Machine-learning estimates, not calculations

estimated HSE06 predicts that interstitial Fe next to interstitial N in C (Fd-3m) has an E<sub>bind</sub> (positive means attraction) for E<sub>F</sub> = E<sub>v</sub> + E<sub>g</sub>/2 of 3 eV.
estimated HSE06 predicts that a defect pair of a S substitutional on O and a W substitutional on Zr in monoclinic zirconium oxide (P2<sub>1</sub>/c) has an E<sub>bind</sub> (positive means attraction) for n-type limit, E<sub>F</sub> = E<sub>c</sub> of 0.92 eV.
surrogate HSE06 predicts that As on Si's site next to interstitial Cr in 4H-SiC (P63mc) has an E<sub>bind</sub> (positive means attraction) for As<sub>Si</sub><sup>•</sup> + Cr<sub>i</sub>′ → (As<sub>Si</sub>-Cr<sub>i</sub>)<sup>×</sup> of 0.72 eV.
ML-HSE06 predicts that a defect pair of a Ca substitutional on Zr and a N substitutional on O in zirconium orthosilicate (I4<sub>1</sub>/amd) (remark: shallow levels aren't counted) has a trap level E<sub>t</sub> − E<sub>v</sub> (2−/3−) of 3.63 eV.
estimated HSE06 predicts that a defect pair of a Ni substitutional on Al and interstitial N in w-aluminum nitride (remark: shallow levels aren't counted) has a trap depth E<sub>c</sub> − E<sub>t</sub> (2−/3−) of 0.3 eV.
ML-r2SCAN gives Cl hopping between interstitial positions in bixbyite yttrium(III) oxide (Ia-3) (singly positive) a migration barrier of 1.66 eV.
surrogate HSE06 gives a defect pair of a La substitutional on Ga and the Li interstitial in hexagonal gallium(III) nitride an E<sub>bind</sub> (positive means attraction) for La<sub>Ga</sub><sup>×</sup> + Li<sub>i</sub><sup>•</sup> → (La<sub>Ga</sub>-Li<sub>i</sub>)<sup>•</sup> of 0.19 eV.
ML-predicted HSE06 predicts that W on Hf's site next to interstitial Na in monoclinic HfO2 (P21/c) has an E<sub>bind</sub> (positive means attraction) for neutral defects of 1.14 eV.
ML-r2SCAN predicts that Ti hopping between interstitial positions in ordered zinc blende In<sub>0.5</sub>Ga<sub>0.5</sub>As (P-4m2) (net charge +4) has a migration barrier of 1.49 eV.
estimated HSE06 predicts that a defect pair of a Ca substitutional on Al and a Lu substitutional on Al in corundum (aluminium oxide) (remark: shallow levels aren't counted) has a trap level E<sub>t</sub> − E<sub>v</sub> (+/0) of 0.62 eV.
estimated HSE06 predicts that a defect pair of a Si substitutional on Mo and a Zr substitutional on Mo in 2H-molybdenum(IV) sulfide has an E<sub>bind</sub> (positive means attraction) for neutral defects of 0.47 eV.
ML-predicted HSE06 gives Ge on Si's site next to P on Si's site in alpha-quartz SiO2 (P3221) an E<sub>bind</sub> (positive means attraction) for Ge<sub>Si</sub><sup>×</sup> + P<sub>Si</sub>′ → (Ge<sub>Si</sub>-P<sub>Si</sub>)′ of 1.11 eV.